Task: estimate the ML-r2SCAN+rVV10 result for Fm-3m LiCl(100) covered by P-4m2 InGaP2(100) [zincblende (110)] (remark: this method failed a lab check).
Answer: work per unit area to separate the interface into two free surfaces 0.26 J/m²